Surrogate-model predictions

With ML-r2SCAN meta-GGA, we obtain for Co diffusing interstitially in orthorhombic YF3 (doubly positive) a migration barrier of 1.62 eV.
With ML-predicted r2SCAN meta-GGA, we obtain for Br diffusing interstitially in rutile SnO2 (singly negative) a migration barrier of 0.39 eV.
Calculations on W migration by the vacancy mechanism in SiC [F-43m] (3C, on C's site, paired with a vacancy of C, charge 0) with estimated r2SCAN meta-GGA yield a migration barrier of 5.21 eV.
Calculations on Ni diffusing interstitially in ordered zinc-blende Si0.5Ge0.5 (net charge 0) with surrogate r2SCAN meta-GGA yield a migration barrier of 0.5 eV.
Calculations on P diffusing interstitially in zinc selenide (ZnSe) (singly negative) with estimated HSE06 hybrid DFT yield a migration barrier of 0.93 eV.
Calculations on P diffusing interstitially in gallium antimonide (GaSb) (net charge 0) with surrogate HSE06 hybrid DFT yield a migration barrier of 0.67 eV.
With ML-HSE06 hybrid DFT, we obtain for Nb migration by the interstitial mechanism in LiTaO3 [R3c] (rhombohedral, charge +3) a migration barrier of 2.66 eV.
Calculations on migration of the Ti(Zn)–V(Zn) pair in zinc-blende ZnS (singly negative) with estimated r2SCAN meta-GGA yield a migration barrier of 1.49 eV.
Calculations on Mo migration by the interstitial mechanism in ZnO [P63mc] (wurtzite, charge 0) with ML-estimated r2SCAN meta-GGA yield a migration barrier of 1.21 eV.
Calculations on Cl diffusing interstitially in bixbyite In2O3 (triply positive) with ML-r2SCAN meta-GGA yield a migration barrier of 1.65 eV.
Calculations on migration of the Mo(Si)–V(Si) pair in orthorhombic NiSi with ML-r2SCAN meta-GGA yield a migration barrier of 1.75 eV.
With ML-predicted r2SCAN meta-GGA, we obtain for Ti migration by the vacancy mechanism in Ge [Fd-3m] (diamond-cubic, on Ge's site, paired with a vacancy of Ge, charge 0) a migration barrier of 1.28 eV.
With estimated r2SCAN meta-GGA, we obtain for Re diffusing interstitially in corundum Al2O3 (singly positive) a migration barrier of 3.31 eV.
Calculations on He migration by the interstitial mechanism in CdTe [F-43m] (zinc-blende, charge 0) with ML-r2SCAN meta-GGA yield a migration barrier of 0.55 eV.
Calculations on Au diffusing interstitially in indium phosphide (InP) (singly positive) with estimated r2SCAN meta-GGA yield a migration barrier of 0.67 eV.
With ML-predicted HSE06 hybrid DFT, we obtain for In diffusing interstitially in tetragonal ZrO2 (singly positive) a migration barrier of 1.55 eV.
With ML-r2SCAN meta-GGA, we obtain for Zr diffusing interstitially in rhombohedral AlLaO3 (net charge +4) a migration barrier of 2.82 eV.
Calculations on Ga diffusing interstitially in bulk 2H-MoS2 (singly negative) with surrogate HSE06 hybrid DFT yield a migration barrier of 1.18 eV.
With ML-estimated r2SCAN meta-GGA, we obtain for Si diffusing interstitially in zinc telluride (ZnTe) (doubly positive) a migration barrier of 0.71 eV.
With estimated HSE06 hybrid DFT, we obtain for I diffusing interstitially in ordered crystalline ZnGaInO4 (singly positive) a migration barrier of 0.78 eV.
With ML-predicted r2SCAN meta-GGA, we obtain for S diffusing interstitially in bixbyite Y2O3 (doubly negative) a migration barrier of 1.61 eV.
With ML-r2SCAN meta-GGA, we obtain for S diffusing interstitially in monoclinic HfO2 (net charge 0) a migration barrier of 1.82 eV.
With estimated r2SCAN meta-GGA, we obtain for Zn diffusing interstitially in β-Si3N4 (doubly positive) a migration barrier of 0.03 eV.
With surrogate r2SCAN meta-GGA, we obtain for Ti migration by the interstitial mechanism in C [Fd-3m] (diamond-cubic, charge +4) a migration barrier of 2.29 eV.
With surrogate r2SCAN meta-GGA, we obtain for Si diffusing interstitially in fluorite-type CaF2 (net charge 0) a migration barrier of 0.82 eV.
Calculations on N migration by the interstitial mechanism in BeO [P63mc] (wurtzite, charge +3) with ML-predicted HSE06 hybrid DFT yield a migration barrier of 2.23 eV.
Calculations on Ga diffusing interstitially in zircon-type ZrSiO4 (triply positive) with ML-r2SCAN meta-GGA yield a migration barrier of 0.3 eV.
Calculations on Sb migration by the interstitial mechanism in BAs [F-43m] (zinc-blende, charge +1) with ML-estimated r2SCAN meta-GGA yield a migration barrier of 1.89 eV.
Calculations on W migration by the interstitial mechanism in Si2N2O [Cmc21] (orthorhombic, charge +3) with ML-predicted r2SCAN meta-GGA yield a migration barrier of 1.19 eV.